Task: estimate the ML-r²SCAN+rVV10 result for glassy 67.1ZnO–18.4Ga₂O₃–8.2In₂O₃–6.3MgO (mol%) (remark: a learned potential made the glass).
Answer: density 5.52 g/cm³

Q: What does ML-r²SCAN give for the (011̄8) surface plane of Zr₄N₃H [No. 166]?
A: The work function is 2.53 eV.

Task: estimate the ML-HSE result for the (0 0 1) surface plane of SnMoPbWO₉ [No. 2] (from the bulk band edges).
Answer: ionization potential 8.26 eV

Task: estimate the ML-HSE06 + spin-orbit coupling result for the InₓGa₁₋ₓSb (x = 0.1875)/In₀.₁₈₇₅Al₀.₃₇₅Ga₀.₄₃₇₅Sb interface on InAs(001) (remark: this method failed a lab check).
Answer: hole barrier from the first layer into the second 0.16 eV

Q: What does ML-r²SCAN give for V_Ru[0] in CoRe₈Mo₇Ru₂W₂ [No. 186] (Ru-rich)?
A: The formation energy is 2.96 eV.

Q: What does ML-HSE give for SrCa₂AsN [No. 37]?
A: The electronic permittivity is 6.65.

Task: estimate the ML-r²SCAN result for the (12-30) surface of Nb7Ga6B8 [P6/m].
Answer: work function 4.35 eV

Q: What does ML-r²SCAN+rVV10 give for MoTe₂ monolayer supported on TaS₂?
A: The unrelaxed work of separation is 0.36 J/m².